| compound | symmetry | case | functional | remark | result |
|---|---|---|---|---|---|
| Zr$_{18}$N$_{19}$ | C2, #5 | (010)-oriented surface | an ML model of the study of adsorption in HSE06+D4 (starting from r2SCAN's structures) | - | HSE06+D4 adsorption energy of fluorine -2.53 eV |
| ScCu$_6$Au$_6$ | Immm, #71 | - | ML-r2SCAN | - | ω$_p$ 5.07 eV |
| amorphous Si$_{0.46}$B$_{0.39}$Sr$_{0.15}$O$_{1.655}$ | - | - | ML-r2SCAN with HSE06's shift | a learned potential made the glass; this method failed a lab check | estimated Tauc optical gap 7.01 eV |
| amorphous Sr57Al43 oxynitride with 35% N | - | - | ML-r2SCAN | a learned potential made the glass | dielectric constant κ (static) 13.3 |
| crystalline Zr3CN4 on amorphous SiO2 | - | - | ML-r2SCAN | a learned potential made the glass | work of separation with slabs frozen at the interface geometry 1.28 J/m² |
| KMnInO$_4$ | R$\bar{3}$, #148 | - | ML-r2SCAN+U | - | estimated bandgap energy 2.65 eV |
| amorphous N52Si32Ta16 oxide | - | - | ML-r2SCAN+rVV10 | a learned potential made the glass | modulus of elasticity in tension 57 GPa |
| Mo3S4 | P4/mmm | Mo and S on each other's sites, charge: 0 | ML-r2SCAN | - | total energy change on exchanging the positions of two nearby atoms 5.45 eV |
| PdSe2 | C2/c | (11-1) surface | ML-r2SCAN | - | E$_{vac}$ − E$_{VBM}$ 5.38 eV |
| SrMg$_4$ | I4/mmm, #139 | - | ML-r2SCAN | without LO-TO splitting | highest phonon wavenumber at q = 0 (without LO–TO splitting) 267 cm⁻¹ |
| ordered Mg$_{0.5}$Zn$_{0.5}$O | P3m1, #156 | F on the O site ($\mathrm{F_{O}}$) | ML-HSE06 | further charges may be stable | donor level (+/0) above E$_v$ 3.50 eV |
| amorphous Si89C5N6 at 2.457 g/cm³ | - | - | ML-r2SCAN+rVV10 | a learned potential made the glass | modulus of elasticity in tension 131 GPa |